Estimated by a model fitted to DFT

{"formula": "cubic ZnS", "case": "nearest-neighbour configuration of a single Sn atom replacing Zn and Ag substituting for Zn", "xc": "surrogate HSE06", "remark": "shallow levels aren't counted", "CBM-referenced depth of ε(+1/-1) [eV]": 1.05}
{"formula": "wurtzite AlN", "case": "H interstitial in the first coordination shell of a single Ta atom replacing Al", "xc": "ML-estimated HSE06", "remark": "shallow levels aren't counted", "ε(+3/+1) measured down from the conduction band edge [eV]": 3.94}
{"formula": "cubic Sc2O3", "sg": "Ia-3", "case": "one Zr atom in place of a host Sc atom paired with substitutional Cl on the O site at nearest-neighbour distance", "xc": "estimated HSE06", "remark": "shallow levels aren't counted", "transition level below conduction band (+2/0) [eV]": 1.05}
{"formula": "quartz-type GeO2", "case": "1NN complex of one C atom in an interstitial position with a single Hf atom replacing Ge", "xc": "estimated HSE06", "remark": "shallow levels aren't counted", "+2/+1 transition level relative to the CBM (downward) [eV]": 2.41}
{"formula": "β-Ga2O3", "case": "nearest-neighbor pair of a Li_i interstitial and a Cr atom at an interstitial site", "xc": "estimated HSE06", "remark": "shallow levels aren't counted", "depth of the +4/+3 level below the CBM [eV]": 3.15}
{"formula": "bulk 2H-MoS2", "case": "nearest-neighbor pair of a Ni atom at an interstitial site and C replacing a S atom", "xc": "ML-predicted HSE06", "remark": "shallow levels aren't counted", "+1/0 transition level relative to the CBM (downward) [eV]": 1.4}
{"formula": "diamond cubic silicon", "sg": "Fd-3m", "case": "Bi substitutional paired with the vanadium interstitial", "xc": "estimated hybrid DFT (HSE06)", "remark": "shallow levels aren't counted", "transition level below conduction band (+1/0) [eV]": 0.33}
{"formula": "4H-SiC", "case": "Cl on C's site next to Mo on C's site", "xc": "ML-estimated HSE06", "remark": "shallow levels aren't counted", "E_C − ε(+5/+4) [eV]": 2.6}
{"formula": "HfZrO4", "sg": "Pc", "case": "vacant oxygen site beside cadmium in place of one hafnium atom, an ordered alloy", "xc": "ML-HSE06", "remark": "shallow levels aren't counted", "+2/0 thermodynamic level below the CBM [eV]": 4.77}
{"formula": "monoclinic ZrO2", "sg": "P21/c", "case": "Fe on the Zr site beside a Cd atom occupying a Zr site", "xc": "estimated HSE06", "remark": "shallow levels aren't counted", "-2/-3 thermodynamic level below the CBM [eV]": 3.45}
{"formula": "θ-Al2O3", "case": "Mg replacing an Al atom paired with interstitial Cl", "xc": "surrogate HSE06", "remark": "shallow levels aren't counted", "CBM-referenced depth of ε(+1/0) [eV]": 5.84}
{"formula": "zinc-blende GaAs", "case": "magnesium substituting for gallium next to interstitial chromium", "xc": "estimated HSE06", "remark": "shallow levels aren't counted", "charge transition level (+1/0) below the conduction band minimum [eV]": 0.87}